{"compound": "Ag8MnSe6", "space_group": "Pmn21", "method": "ML-r2SCAN, from the Fermi surface", "average Drude plasma frequency [eV]": 1.22}
{"compound": "amorphous zirconium hafnium aluminum oxynitride (Hf/(Zr+Hf+Al) = 0.24, Al/(Zr+Hf+Al) = 0.21, N/(N+O) = 0.17)", "method": "ML-r2SCAN+rVV10", "remark": "a learned potential made the glass", "E_form [eV atom⁻¹]": -3.22}
{"compound": "face-centered cubic Au(100)/monoclinic La2SiO5(010) interface", "method": "ML-r2SCAN+rVV10", "remark": "this method failed a lab check", "interfacial work of separation [J/m^2]": 0.76}
{"compound": "amorphous silicon magnesium scandium oxynitride (Mg/(Si+Mg+Sc) = 0.3, Sc/(Si+Mg+Sc) = 0.08, N/(N+O) = 0.09)", "method": "ML-r2SCAN meta-GGA", "remark": "a learned potential made the glass", "E_form [eV atom⁻¹]": -2.79}
{"compound": "SrMg3In6SnPt2", "space_group": "#139", "method": "ML-r2SCAN meta-GGA", "plasma energy ħω_p [eV]": 4.59}
{"compound": "ZnBe3Te4", "space_group": "Pmm2", "method": "ML-HSE06 with spin-orbit coupling where it matters, averaged at 300 K, over all directions", "average hole effective mass (HSE06) [mₑ]": 0.37}
{"compound": "BiAlAs2", "space_group": "#115", "system": "single Al ↔ Bi site swap, charge: 0", "method": "ML-r2SCAN meta-GGA", "energy cost of swapping two nearby atoms [eV]": 0.58}
{"compound": "LiAlP2Se6", "space_group": "#146", "method": "ML-r2SCAN and r2SCAN+rVV10", "static k value": 10.0}
{"compound": "Co5AlTe2", "space_group": "P3m1", "method": "ML-r2SCAN meta-GGA", "ΔEf [eV atom⁻¹]": -0.06}
{"compound": "β-Zr2N2S(0001)/YGe2(001) [Fddd] interface", "method": "ML-r2SCAN+rVV10", "remark": "this method failed a lab check", "interfacial work of separation [J/m^2]": 1.26}
{"compound": "CuAu(101) on LiGaO2(010) (β-NaFeO2 structure)", "method": "ML-r2SCAN+rVV10 with HSE06 band edges", "barrier height ΦBn [eV]": 1.99}
{"compound": "ScRhIn(10-11) surface", "space_group": "#187", "method": "ML-r2SCAN meta-GGA", "E_vac − EF [eV]": 3.79}
{"compound": "Pnma CoB(210) on Cm B4C(010)", "method": "ML-r2SCAN+rVV10 with HSE06 band edges", "remark": "this method failed a lab check", "barrier height ΦBn [eV]": 2.46}
{"compound": "Hf2Pd3Bi", "space_group": "#99", "method": "an ML model of the bands' velocities (r2SCAN, with PBEsol's spin-orbit correction)", "intraband plasma energy at the r2SCAN level [eV]": 3.41}
{"compound": "CsVAs2S7", "space_group": "#14", "method": "ML-r2SCAN+U", "electron band mass [mₑ]": 11.0}
{"compound": "Sr2MgZnHg4S8", "space_group": "#2", "method": "ML-r2SCAN meta-GGA", "static k value": 15.9}